Estimates for ideal, clean interfaces

P4/mbm Nb3Si2(110) on Pnma Rb2ZnCl4(001)
functional: estimated r²SCAN+rVV10
remark: this method failed a lab check: work of separation
separation work: 0.81 J/m²

film of Ti5Si4(001) [P41212] on KZnF3(100) [Pm-3m]
functional: estimated r²SCAN+rVV10
remark: this method failed a lab check: work of separation
separation work: 1.87 J/m²

film of Ni2B(101) [I4/mcm] on BAs(110) [F-43m]
functional: estimated r²SCAN+rVV10
remark: this method failed a lab check: work of separation
separation work: 2.47 J/m²

Im-3m Cr(110) on P-3m1 CaCd2P2(10-11)
functional: estimated r²SCAN+rVV10
remark: this method failed a lab check: work of separation
separation work: 2.21 J/m²

film of Sr4P2O(101) [I4/mmm] on MgO(100) [Fm-3m]
functional: estimated r²SCAN+rVV10
separation work: 0.49 J/m²

film of Nb4AlC3(0001) [P63/mmc] on Y2C3(100) [I-43d]
functional: estimated r²SCAN+rVV10
separation work: 2.87 J/m²

Pt(001) bonded to Zr-terminated Zr2SnC(0001)
functional: estimated r²SCAN+rVV10
remark: this method has passed no lab check, and failed one on pairs that react
ideal work of separation (W_sep): 6.18 J/m²

film of Cu(110) [Fm-3m] on Ni3S2(10-11) [R32]
functional: estimated r²SCAN+rVV10
separation work: 2 J/m²

film of Pd13Te3(111) [Fd-3m] on WSi2(110) [I4/mmm]
functional: estimated r²SCAN+rVV10
separation work: 3.57 J/m²

film of Sr2Si(001) [Pnma] on Sm2O2S(01-11) [P-3m1]
functional: estimated r²SCAN+rVV10
separation work: 0.82 J/m²

film of MgAu(111) [Pm-3m] on NbSe2(0001) [P63/mmc]
functional: estimated r²SCAN+rVV10
separation work: 1.34 J/m²

film of TaSb2(001) [C2/m] on AlN(11-20) [P63mc]
functional: estimated r²SCAN+rVV10
remark: this method failed a lab check: work of separation
separation work: 1.86 J/m²

film of NiGe(101) [Pnma] on CaF2(111) [Fm-3m]
functional: estimated r²SCAN+rVV10
remark: this method failed a lab check: work of separation
separation work: 0.34 J/m²

P6/mmm HfB2(0001) on Pn-3m SiC2N4(111)
functional: estimated r²SCAN+rVV10
remark: this method failed a lab check: work of separation
separation work: 2.44 J/m²

Fdd2 Y3Ge5(001) on Fm-3m NaBr(110)
functional: estimated r²SCAN+rVV10
remark: this method failed a lab check: work of separation
separation work: 0.31 J/m²

film of Co(110) [Fm-3m] on Ni2In3(10-10) [P-3m1]
functional: estimated r²SCAN+rVV10
separation work: 2.97 J/m²